| Formula | Symmetry | Functional | Spectral reflectance R(λ) at 650 nm [%] |
|---|---|---|---|
| Ca$_{2}$PtSi$_{2}$ | P4/mbm | ML-r²SCAN | 40 |
| VRu$_{4}$Si$_{3}$ | P4/mmm | ML-r²SCAN | 51 |
| Ta$_{2}$FeW$_{5}$ | I4/mmm | ML-r²SCAN | 60 |
| ScMg14Ni | Amm2 | ML-r²SCAN | 82 |